Surrogate-model predictions for possibly hypothetical materials.

Task: estimate the ML-HSE06 result for a (010) slab of β-calcium pentafluoroaluminate (from the bulk band edges).
Answer: valence band maximum below the vacuum level 10.39 eV

Q: What does ML-r²SCAN give for a-Al0.72Si0.22Sr0.06O1.58 (remark: a learned potential made the glass)?
A: The energy of formation per atom is -3.10 eV/atom.